{"formula": "monoclinic F28Li3Mg9PdRb3", "sg": "Cm", "xc": "ML-r2SCAN meta-GGA", "static εr": 6.5}
{"formula": "Ga20Si2Ge3Te40", "sg": "P-1", "xc": "ML-r2SCAN meta-GGA", "static εr": 13}
{"formula": "tetragonal BiCa2Fe3O8", "sg": "P4/mmm", "xc": "ML-r2SCAN+U and HSE06", "static εr": 29}
{"formula": "V2Zn3Cd2O10", "sg": "C2", "xc": "ML-r2SCAN+U, with HSE06's ε∞", "static εr": 10}
{"formula": "orthorhombic AuBaDySe3", "sg": "Cmcm", "xc": "ML-r2SCAN and HSE06", "static εr": 17}
{"formula": "monoclinic AgBi2KO4", "sg": "C2/m", "xc": "ML-r2SCAN meta-GGA", "static εr": 17}
{"formula": "monoclinic Ca3Cu2Gd2O9", "sg": "P2_1", "xc": "ML-r2SCAN0", "static εr": 16}
{"formula": "orthorhombic MgMnSe2", "sg": "Pna2_1", "xc": "ML-r2SCAN and r2SCAN+rVV10", "static εr": 7}
{"formula": "orthorhombic GeHf3O8", "sg": "C222", "xc": "ML-HSE06 hybrid DFT", "static εr": 15}
{"formula": "Mg4MnTe4Se", "sg": "P21/c", "xc": "ML-r2SCAN meta-GGA", "static εr": 8}
{"formula": "orthorhombic MoN4Zn3", "sg": "Pmn2_1", "xc": "ML-r2SCAN meta-GGA", "static εr": 14}
{"formula": "orthorhombic AsBa2BeP", "sg": "Pmmn", "xc": "ML-r2SCAN and r2SCAN+rVV10", "static εr": 19}
{"formula": "tetragonal Al2As4GeZn", "sg": "I-42m", "xc": "ML-r2SCANh", "static εr": 11}
{"formula": "Zn2SnSe4", "sg": "I-4", "xc": "ML-r2SCAN and r2SCAN+rVV10", "static εr": 11}
{"formula": "cubic BrGa3Na4O12Si3", "sg": "P-43n", "xc": "ML-r2SCAN meta-GGA", "static εr": 5.0}
{"formula": "monoclinic Bi2F4O", "sg": "C2/c", "xc": "ML-HSE06 hybrid DFT", "static εr": 29}
{"formula": "tetragonal As2Mg4O", "sg": "I4/mmm", "xc": "ML-r2SCAN and r2SCAN+rVV10", "static εr": 28}
{"formula": "Bi2MgIrO6", "sg": "P21/c", "xc": "ML-r2SCAN and HSE06", "static εr": 35}
{"formula": "orthorhombic GaO4ScZn", "sg": "Imma", "xc": "ML-r2SCAN meta-GGA", "static εr": 14}
{"formula": "rhombohedral AgO3Ta", "sg": "R3c", "xc": "ML-r2SCAN meta-GGA", "static εr": 73}
{"formula": "GaV(PO4)F", "sg": "P21/c", "xc": "ML-r2SCAN+U and HSE06", "static εr": 12}
{"formula": "trigonal CsO8S2Y", "sg": "P-3", "xc": "ML-r2SCAN meta-GGA", "static εr": 6.3}
{"formula": "monoclinic Al2CaO6Si", "sg": "P2_1/c", "xc": "ML-r2SCAN meta-GGA", "static εr": 9}
{"formula": "cubic Al8La7O24Y", "sg": "Pm-3m", "xc": "ML-r2SCAN meta-GGA", "static εr": 33}
{"formula": "FrNa3WO5", "sg": "C2/m", "xc": "ML-r2SCAN meta-GGA", "static εr": 9}
{"formula": "monoclinic AcI3O9", "sg": "Cc", "xc": "ML-r2SCAN meta-GGA", "static εr": 11}
{"formula": "hexagonal Li13N7Zn4", "sg": "P6_3/mmc", "xc": "ML-r2SCAN meta-GGA", "static εr": 13}
{"formula": "hexagonal NbO9RbSi3", "sg": "P-6c2", "xc": "ML-r2SCAN meta-GGA", "static εr": 8}
{"formula": "tetragonal BeN4Si2Zn", "sg": "I-42d", "xc": "ML-r2SCANh", "static εr": 9}
{"formula": "triclinic C12H44N4O16P4", "sg": "P-1", "xc": "ML-r2SCAN meta-GGA", "static εr": 4.4}
{"formula": "orthorhombic O6Sn2Tc", "sg": "Ccce", "xc": "ML-r2SCAN meta-GGA", "static εr": 14}
{"formula": "monoclinic F8MgTl2", "sg": "C2/m", "xc": "ML-r2SCAN and r2SCAN+rVV10", "static εr": 8}